Within ML-HSE06 + spin-orbit coupling, an In0.875Al0.125As/CdS heterostructure, coherently strained to (001)-oriented InP (remark: this method failed a lab check) is found to have a valence band step from CdS to In0.875Al0.125As of 1.41 eV.
an In0.8125Al0.1875As/In0.875Al0.125As0.75Sb0.25 heterostructure, coherently strained to (001)-oriented GaSb was studied in ML-HSE06 + spin-orbit coupling (remark: this method failed a lab check), where its valence band step from In0.875Al0.125As0.75Sb0.25 to In0.8125Al0.1875As equals -0.22 eV.
Within ML-HSE06 + spin-orbit coupling, a Hg0.0625Cd0.75Mg0.1875Se0.3125Te0.6875/MgSe0.25Te0.75 heterostructure, coherently strained to (001)-oriented CdTe (remark: this method failed a lab check) is found to have a valence band step from MgSe0.25Te0.75 to Hg0.0625Cd0.75Mg0.1875Se0.3125Te0.6875 of 0.47 eV.
an In0.625Ga0.375As/AlAs0.75P0.25 heterostructure, coherently strained to (001)-oriented Zn0.625Cd0.375Se was studied in ML-HSE06 + spin-orbit coupling (remark: this method failed a lab check), where its valence band step from AlAs0.75P0.25 to In0.625Ga0.375As equals 0.61 eV.
an AlAs0.875P0.125/In0.125Al0.4375Ga0.4375P heterostructure, coherently strained to (001)-oriented GaAs was studied in ML-HSE06 + spin-orbit coupling (remark: this method failed a lab check), where its valence band step from In0.125Al0.4375Ga0.4375P to AlAs0.875P0.125 equals -0.01 eV.
MgS0.5Se0.5/ZnSe0.875Te0.125 on In0.15Ga0.85As(001) was studied in ML-HSE06 + spin-orbit coupling (remark: this method failed a lab check), where its valence band step from ZnSe0.875Te0.125 to MgS0.5Se0.5 equals -1.35 eV.
GaAs/Zn0.875Cd0.125S0.1875Se0.8125 on GaAs(001) was studied in ML-HSE06 + spin-orbit coupling (remark: this method failed a lab check), where its valence band step from Zn0.875Cd0.125S0.1875Se0.8125 to GaAs equals 0.95 eV.
Mg0.0625Zn0.9375O/Mg0.3125Zn0.6875O on Al0.625Ga0.375N(0001) was studied in ML-HSE06 + spin-orbit coupling (remark: this method failed a lab check), where its valence band step from Mg0.3125Zn0.6875O to Mg0.0625Zn0.9375O equals 0.25 eV.
Within ML-HSE06 + spin-orbit coupling, an In0.25Al0.75As0.1875P0.8125/InAs heterostructure, coherently strained to (001)-oriented GaAs (remark: this method failed a lab check) is found to have a valence band step from InAs to In0.25Al0.75As0.1875P0.8125 of -1.04 eV.
a Si0.125Ge0.84375Sn0.03125/GaAs0.5P0.5 heterostructure, coherently strained to (001)-oriented GaP was studied in ML-HSE06 + spin-orbit coupling (remark: this method failed a lab check), where its valence band step from GaAs0.5P0.5 to Si0.125Ge0.84375Sn0.03125 equals 0.87 eV.
GaAs/In0.1875Al0.5625Ga0.25As on GaAs(110) was studied in ML-HSE06 + spin-orbit coupling (remark: this method failed a lab check), where its valence band step from In0.1875Al0.5625Ga0.25As to GaAs equals 0.22 eV.
a Hg0.6875Zn0.3125Se0.125Te0.875/MgTe heterostructure, coherently strained to (001)-oriented CdTe was studied in ML-HSE06 + spin-orbit coupling (remark: this method failed a lab check), where its valence band step from MgTe to Hg0.6875Zn0.3125Se0.125Te0.875 equals 1.02 eV.
an AlAs0.4375P0.5625/In0.375Al0.625As heterostructure, coherently strained to (001)-oriented GaAs was studied in ML-HSE06 + spin-orbit coupling (remark: this method failed a lab check), where its valence band step from In0.375Al0.625As to AlAs0.4375P0.5625 equals -0.56 eV.
Within ML-HSE06 + spin-orbit coupling, an In0.125Al0.25Ga0.625P0.125Sb0.875/InAs heterostructure, coherently strained to (110)-oriented GaSb (remark: this method failed a lab check) is found to have a valence band step from InAs to In0.125Al0.25Ga0.625P0.125Sb0.875 of 0.45 eV.
AlAs0.5625P0.4375/In0.125Al0.875Sb on GaAs(110) was studied in ML-HSE06 + spin-orbit coupling (remark: this method failed a lab check), where its valence band step from In0.125Al0.875Sb to AlAs0.5625P0.4375 equals -1.58 eV.
Within ML-HSE06 + spin-orbit coupling, an In0.1875Al0.8125P/Al0.875Ga0.125As0.875P0.125 heterostructure, coherently strained to (001)-oriented GaAs (remark: this method failed a lab check) is found to have a valence band step from Al0.875Ga0.125As0.875P0.125 to In0.1875Al0.8125P of -0.32 eV.